Estimates, from a fitted model

For each compound: ML-estimated band gap [electron-volts]; ML-estimated thermal conductivity [W/(cm K)]
Ca$_{3}$GaAs$_{3}$ is 1.11, 0.0181
Cs$_{3}$Co$_{2}$Cl$_{9}$ is 2.69, 0.0076
Cs2FeAgCl6 is 1.91, 0.0066
BaCuOF is 3.11, 0.0196
Rb0.02Cs1.98PdI6 (rubidium cesium palladium iodide) is 1.08, 0.0058
CaZn2In4B2S12 is 2.73, 0.0123
Bi$_{0.05}$In$_{0.95}$Sb is 0.21, 0.055
Ni(AsSe3)2 is 0.92, 0.0212
SbBi$_{0.95}$Sc$_{0.05}$Te$_{3}$ is 0.20, 0.0099
Ba$_{2}$CoAg$_{2}$(SO)$_{2}$ is 1.70, 0.0128
CdB2Se4 is 2.86, 0.0251
Te$_{0.9}$RhS$_{2.1}$ is 0.98, 0.067
Hg$_{3}$Bi$_{2}$(OI$_{4}$)$_{2}$ (C2/m) is 2.12, 0.00323
VInSe$_{2}$ is 0.39, 0.0119
Na$_{1.29}$Cu$_{0.71}$ZnRhS$_{4}$ is 1.32, 0.0176
Co$_{10}$Ir$_{3}$O$_{16}$ is 1.05, 0.053